Surrogate-model predictions

According to surrogate DFT-r2SCAN, diffusion of C-site Cd via C vacancies in 4H-silicon carbide (charge state +2) has a migration barrier of 4.76 eV.
According to estimated DFT-r2SCAN, P migration by the vacancy mechanism in HfO2 [Pca21] (polar orthorhombic, on Hf's site, paired with a vacancy of Hf, charge -3) has a migration barrier of 2.45 eV.
According to estimated DFT-r2SCAN, Ni diffusing interstitially in θ-alumina (charge state +1) has a migration barrier of 0.18 eV.
According to ML-predicted DFT-r2SCAN, Sn migration by the interstitial mechanism in GaN [P63mc] (wurtzite, charge 0) has a migration barrier of 1.28 eV.